Al2(CN2)3 (space group R-3c), Si on N's site | ML-HSE06 (remark: further charges may be stable) | (+1/0) CTL above the VBM: 2.65 eV
GaNbO4 (space group C2/m, no. 12), native O interstitial | ML-r2SCAN with HSE06 band edges (remark: further charges may be stable) | (+1/0) CTL above the VBM: 1.91 eV
SrCa3Ge2 (space group Pmc2_1, no. 26), B-for-Ge substitution | ML-r2SCAN with HSE06 band edges (remark: further charges may be stable) | (+1/0) CTL above the VBM: 0.07 eV
Cs2Ni3S4 (space group P6_3/mmc, no. 194), Fe-for-Ni substitution | ML-HSE06 (remark: further charges may be stable) | (+1/0) CTL above the VBM: 0.66 eV